crystal & space group & functional & bulk/shear modulus ratio \\
\hline
orthorhombic HfNi$_{7}$As$_{2}$ & Pmma, no. 51 & ML-r²SCAN & 2.9 \\
orthorhombic Cd$_{2}$SrO$_{3}$ & Imm2, no. 44 & ML-r²SCAN & 4.8 \\
orthorhombic Ta$_{5}$Co$_{3}$O & Pmm2, no. 25 & ML-r²SCAN & 2.3 \\
monoclinic SbRh(SO$_{4}$)$_{2}$ & C2/m, no. 12 & ML-r²SCAN & 2.3 \\
ZrW2Mo5 & I4/mmm & ML-r²SCAN & 2.2 \\
PtZrO4 & P-421m & ML-r²SCAN & 3.0 \\
Er2Hf2O7 & Fd-3m & ML-r2SCAN+U & 1.8 \\
K2LaNiSeO3F7 & P-1 & ML-r²SCAN & 2.2 \\
hexagonal LaPdPb & P-62m, no. 189 & ML-r²SCAN & 2.3 \\
tetragonal La$_{6}$Hf$_{4}$Sn$_{3}$Bi$_{2}$ & I-42d, no. 122 & ML-r²SCAN & 1.9 \\
BaSrCa2Tc4 & R-3m & ML-r²SCAN & 2.5 \\
trigonal RbScS$_{2}$ & P-3m1, no. 164 & ML-r²SCAN & 1.6 \\
Ti5MgGa3 & P63/mcm & ML-r²SCAN & 1.5 \\
BiTi4O & C2/c & ML-r²SCAN & 2.3 \\
YMgMn2Pd6Au2 & C2/m & ML-r²SCAN & 2.7 \\
tetragonal ScCr & P4/nmm, no. 129 & ML-r²SCAN & 1.4 \\
triclinic SrMgSb$_{2}$ & P-1, no. 2 & ML-r2SCAN+rVV10 & 1.7 \\
hexagonal CeCdRh & P6$_{3}$/mmc, no. 194 & ML-r²SCAN & 3.6 \\
rhombohedral Ba$_{3}$Pt$_{2}$ & R-3, no. 148 & ML-r²SCAN & 2.5 \\
BaSr2Pd2 & Cmc21 & ML-r2SCAN+rVV10 & 2.2 \\
rhombohedral Br$_{8}$SnAs$_{3}$Te$_{4}$ & R-3m, no. 166 & ML-r2SCAN+rVV10 & 2.7 \\
monoclinic PdCu$_{6}$Sn$_{2}$ & C2/m, no. 12 & ML-r²SCAN & 3.7 \\
orthorhombic PbK$_{2}$O$_{3}$ & Pmmn, no. 59 & ML-r²SCAN & 2.5 \\
monoclinic MoCo$_{2}$Zn & Pm, no. 6 & ML-r²SCAN & 2.2 \\